ML estimates for possibly hypothetical materials (not simulated directly):

We ran ML-HSE06 + spin-orbit coupling on an In0.25Al0.6875Ga0.0625N/AlGaN (31.25% Al) heterostructure grown on CdO(0001) (remark: this method failed a lab check) and found that its valence band offset Ev(In0.25Al0.6875Ga0.0625N) − Ev(Al0.3125Ga0.6875N) is -0.11 eV.